Within ML-r2SCAN meta-GGA, CsMoNbO6 [P2_1/c] is found to have a r2SCAN-BTE orientationally averaged lattice thermal conductivity at room temperature in the isotopically pure limit of 1.06 W m⁻¹ K⁻¹. Within ML-r2SCAN+rVV10, fcc Cu(111)/rock-salt LiF(100) (remark: this method failed a lab check) is found to have a work of separation of 0.40 J/m². Within ML-r2SCAN meta-GGA, a Na2MgSbI(201) slab [P4/nmm] is found to have an IP of 3.86 eV. CdC2N2H10Cl4 [P2_1/c] was studied in ML-r2SCAN+D4, where its ΔEf equals -0.64 eV/atom. Within ML-r2SCAN meta-GGA, Sn3YPd4 [Amm2] is found to have a bulk modulus B of 113 GPa. Within ML-r2SCAN meta-GGA, TaMgP [Pnma] is found to have a plasma energy of 2.79 eV. a B2Si2O7(10-10) slab [P-31m] was studied in ML-r2SCAN meta-GGA, where its IP equals 8.13 eV. Within ML-RPBE, a Pd4Se(210) slab [P-42_1c] is found to have a γ_surf of 0.82 J/m². Ta5Ti2MnRe10S24N2 [I4/mmm] was studied in ML-DFT (PBEsol), where its shear modulus equals 51 GPa. Dilute-limit Ir incorporation in Bi [R-3m] was studied in ML-r2SCAN+rVV10, where its heat of solution with respect to the pure elemental solute equals 1.92 eV. largely disordered Sc on amorphous Al2O3 with 4.5 O/nm² between them was studied in ML-r2SCAN meta-GGA (remark: a learned potential made the glass), where its unrelaxed W_sep equals 3.77 J/m². CuMgGe3N5 [P2_1] was studied in ML-r2SCAN+rVV10, where its me* equals 0.244 m₀.